Properties predicted by machine learning for materials that may not exist.

When a N(Te) center in CaAgSbTe3 (P21/m, No. 11) is calculated with ML-r2SCAN+rVV10 with HSE06 band edges (remark: further charges may be stable), the (0/-) thermodynamic transition level above the valence band edge is 0.00 eV.
We ran ML-HSE on Ba(BF4)2 (Fddd, No. 70) and found that its predicted energy band gap is 10.31 eV.
We ran ML-r2SCAN+rVV10 with HSE06 band edges on monolayer MoSe2 on Cu(100) (remark: this method failed a lab check) and found that its electron injection barrier is 0.67 eV.
We ran ML-r²SCAN on the (0001) surface of LiTaO2 (P63/mmc, No. 194) and found that its ionization potential is 1.49 eV.
We ran ML-r2SCAN+rVV10 on a neutral V(Se) center in HfTaSe4 (P21/m, No. 11) (Se-rich conditions) and found that its formation energy is 2.79 eV.
When AcIr2In2 (I4/mmm, No. 139) is calculated with ML-r²SCAN, the predicted energy band gap is 0.00 eV.
When Sr2Co2O5 (P4/ncc) (at 300 K) is calculated with ML-r²SCAN, the phonon thermal conductivity of the isotopically pure crystal is 3.03 W/(m·K).
When LaBi2O4Cl (P4/mmm, No. 123) is calculated with ML-HSE, the predicted energy band gap is 2.22 eV.
We ran ML-r2SCAN+rVV10 on the hexagonal CdS(11-20)/ZnO(10-10) interface (remark: this method failed a lab check) and found that its work of separation is 0.92 J/m2.
When Ta(110) on LaGaO3(120) (orthorhombic perovskite structure) is calculated with ML-r2SCAN+rVV10 with HSE06 band edges, the electron injection barrier is 1.73 eV.
When VRh5Ga4 (Cmmm, No. 65) is calculated with ML-r²SCAN, the unscreened plasma frequency is 2.95 eV.
When the Sc2O2S(0001)/Ba3Nb2O8(01-15) interface is calculated with ML-r2SCAN+rVV10 (remark: this method failed a lab check), the work of separation is 1.16 J/m2.
When the (01-12) surface of Ba3Ga4O9 (R-3m, No. 166) (from the bulk band edges) is calculated with ML-r²SCAN, the ionization potential is 4.85 eV.
When Pna21 ZnSiN2(100) on Fd-3m C(111), fit 2 is calculated with ML-r2SCAN+rVV10 with HSE06 band edges, the valence band step from C to ZnSiN2 is -1.02 eV.
When Ca3LaIr2 (C2/m, No. 12) is calculated with ML-GGA-PBEsol, the shear elastic modulus is 17.4 GPa.
When the (100) surface of Sr2PtTe (Fm-3m, No. 225) is calculated with ML-r²SCAN, the ionization potential is 4.25 eV.